Estimates for ideal, clean interfaces

ML-predicted r²SCAN+rVV10 predicts that Fm-3m Co2MnSi (111)/Pmn21 Ag3PSe4 (010) (remark: this method failed a lab check: work of separation) has an ideal work of separation of 2.2 J/m2.
ML-predicted r²SCAN+rVV10 predicts that Pnnm CrB4 (100)/I-42d ZnSnP2 (100) (remark: this method failed a lab check: work of separation) has an ideal work of separation of 2.6 J/m2.
ML-predicted r²SCAN+rVV10 predicts that Fd-3m Pd13Te3 (100)/Fd-3m Ge (100) (remark: this method failed a lab check: work of separation) has an ideal work of separation of 2.6 J/m2.
ML-predicted r²SCAN+rVV10 gives C2/m Nb6C5(11-1) on P63/mmc Mg(10-11) an ideal work of separation of 2.5 J/m2.